Properties predicted by machine learning for materials that may not exist (not first-principles results):

[ML-HSE06 hybrid DFT] bismuth niobium oxide Bi₃NbO₇ (P-1, no. 2): estimated band gap E_g = 3.45 eV
[ML-HSE06 hybrid DFT] calcium tin oxide Ca₃Sn₂O₇ (Cmcm, no. 63): estimated band gap E_g = 4.33 eV